Within ML-r2SCAN+rVV10, hexagonal Pt2Ge(10-10) on a trigonal SrMg2N2(0001) substrate, coincidence cell 2 (remark: this method failed a lab check) is found to have a work of separation of 1.96 J/m².
Within ML-DFT (r2SCAN), monoclinic manganese bismuth telluride Mn3BiTe in #11 is found to have a bulk modulus of 32.9 GPa.